Approximate values from a learned model for materials that may not exist.

With ML-PBEsol + spin-orbit coupling, we obtain for CaAgGe (F-43m, #216) an electrical resistivity at 300 K of 27.2 uOhm cm.